Estimates, from a fitted model

# ML-estimated thermal conductivity [W/(m K)]; ML-estimated maximum zone-centre phonon frequency [cm⁻¹]; ML-estimated mean atomic volume [Å³ per atom]; ML-estimated bulk modulus [gigapascals]; ML-estimated formation energy [eV/atom]
Li$_{2}$Sr$_{3}$Sb$_{2}$S$_{7}$ | 0.93 390 24.1 37.9 -1.47
TmNaSe$_{2}$ | 2.85 192 24.9 42.9 -1.91
Mg$_{4}$SiH$_{12}$P$_{4}$O$_{22}$ | 1.90 3091 9.25 57 -2.16
Ga$_{2}$AlTa$_{2}$P$_{3}$O$_{17}$ | 3.31 1223 13.35 72 -2.71
Bi$_{2}$Se$_{2.79}$S$_{0.21}$ | 0.76 203 28.1 40.2 -0.29
MnGdSeO [No. 129] | 2.68 454 18.39 75 -2.24
YbBe2N2 [P-3m1] | 13.2 847 9.73 160 -1.35
FeAg$_{3}$P$_{7}$ | 1.93 480 17.11 88 -0.16
NbPr$_{3}$O$_{7}$ | 0.93 800 14.50 120 -3.53
TaTiSb | 10.5 268 19.08 133 -0.45
La2C2O7 | 2.15 1526 12.77 90 -2.81
Li$_{0.99}$Cu$_{0.01}$GaS$_{2}$ | 7.7 409 19.86 52 -1.23
KMn2SbTe4 | 0.96 196 31.4 25.8 -0.51
Al$_{3}$Nb$_{3}$Tm$_{2}$O$_{15}$ | 1.98 904 11.15 177 -3.34
ZnGe | 28.5 229 18.66 66 0.01
CuGa$_{0.11}$In$_{0.89}$Se$_{2}$ | 3.72 229 24.0 57 -0.52
BaH$_{4}$SO$_{6}$ | 1.08 2941 11.44 33.7 -1.75
FeErS | 3.04 338 17.26 102 -1.23
SbAg$_{3}$Se$_{9}$Bi$_{4}$ | 0.446 168 25.9 52 -0.29
Ga$_{2}$SbN | 8.7 593 18.59 91 -0.24
PdCl$_{4}$ [No. 19] | 3.12 433 24.4 14.5 -0.41
TiHgSe3 | 0.64 308 23.9 39.0 -0.80
CuFe$_{2}$S$_{3}$I | 3.31 409 21.1 40.0 -0.48
CaH$_{2}$Se$_{2}$ [No. 164] | 4.23 2615 20.6 20.4 -0.93
Ca0.22Mg0.78O [Fm-3m] | 12.2 547 10.39 144 -3.13
Eu$_{2}$Si$_{2}$O$_{7}$ | 4.99 979 12.97 129 -3.37
Ir$_{3}$Te$_{4}$Br | 3.86 212 24.1 54 -0.30
Bi$_{0.3}$Sb$_{0.7}$CrS$_{3}$ | 1.01 368 20.2 48.1 -0.60
PTe$_{4}$Ag$_{3}$ [No. 121] | 0.52 321 28.9 36.8 -0.04
Hf$_{3}$Ba$_{9}$Ge$_{2}$Se$_{19}$ | 0.52 279 29.6 39.3 -1.79
Li3SbSe4 | 2.07 369 24.3 26.9 -0.86
BeAl$_{1.9}$Cr$_{0.1}$O$_{4}$ | 18.5 917 8.36 232 -3.36